According to ML-DFT-r2SCAN, the (100) surface plane of monoclinic Cs<sub>3</sub>TaO<sub>4</sub>(OH)<sub>2</sub>·3H<sub>2</sub>O (C2/c, No. 15) (from the bulk band edges) has a VBM depth below vacuum of 5.11 eV.
According to ML-r2SCAN+rVV10, the titanium monoboride (101)/iron(110) interface (remark: this method failed a lab check) has a W<sub>sep</sub> of 4.34 J/m².
According to ML-DFT-r2SCAN, rhombohedral Hf<sub>3</sub>Zr<sub>6</sub>Ti<sub>3</sub>Ni<sub>2</sub> (R3, No. 146) has an ω<sub>p</sub> of 1.99 eV.
At the ML-DFT-r2SCAN level, tetragonal YMgZr<sub>2</sub>Cu<sub>2</sub>Pd<sub>2</sub> (P4mm, No. 99) shows an ω<sub>p</sub> of 3.70 eV.
At the ML-r2SCAN on a learned potential's paths level, Al vacancy hopping in orthorhombic LiSr<sub>2</sub>Al(CN<sub>2</sub>)<sub>4</sub> (Pbcn, No. 60) (ion charge: 3, path: the easiest) shows a migration barrier of 2.01 eV.
At the ML-r2SCAN+rVV10 with HSE06 band edges level, tantalum(100)/monolayer hafnium diselenide (remark: this method failed a lab check) shows a φ<sub>Bn</sub> of 0.35 eV.
According to ML-r2SCAN+rVV10, amorphous 81GeO<sub>2</sub>-19Ta<sub>2</sub>O<sub>5</sub> (mol%) (remark: a learned potential made the glass) has an energy of formation ΔE<sub>f</sub> of -2.18 eV atom⁻¹.
At the ML-DFT-r2SCAN level, the (110) surface plane of tetragonal NaTh<sub>2</sub>Zr<sub>6</sub>N<sub>11</sub> (P4bm, No. 100) shows a VBM depth below vacuum of 3.77 eV.